Estimates, from a fitted model

# ML-estimated fundamental gap [eV]; ML-estimated atomic volume [Å³]; ML-estimated thermal conductivity [W/(m K)]
Te₈I₂O₁₁, 2.54 19.1 1.87
Cs₂In₂S₆Si, 3.36 29 0.79
Ba4Yb2Te3Se13, 1.08 29 0.56
tetragonal SrGdPS [P4/nmm], 1.83 26 2.56
Sr₁.₉₄Ba₀.₀₆NH, 1.88 20 2.02
SrZn0.49Fe0.51O3, 1.30 12.0 2.33
CuGa₀.₇Cr₀.₃O₂, 2.73 11.2 3.91
La₂YClO₄, 5.15 17.7 3.17
LiC₂N₃, 5.27 10.6 8.2
NiB₂IrO₆, 1.75 8.9 11.0
orthorhombic Cs₂Ag₂SnSe₄ [Ibam], 2.13 32 0.378
KMg₂Nb₃O₁₀, 3.74 13.1 1.85
MoFe₂O₆, 1.72 11.0 6.2
K₂MgBr₄, 6.13 32 1.02
MnPb₄O₆, 1.61 16.3 1.15
Cs₁.₅K₀.₅MnO₂, 2.62 22 0.98
Ba₂InLu₀.₀₅Sb₀.₉₅S₅, 2.48 27 0.77
LiSc₀.₃Y₀.₇S₂, 3.23 19.6 2.27
Co0.9Ni0.1TiO3 [R-3], 2.21 10.3 3.56
Ca₂NBr, 3.05 20 3.72
Ag₃As₀.₁₇S₃Sb₀.₈₃, 1.95 22 0.280
Ba₂SrMoO₆, 2.84 15.6 1.55
PbBi₀.₃₂Sb₁.₆₈Te₄, 0.22 32 0.86
CsLaSiS₄, 4.03 28 0.92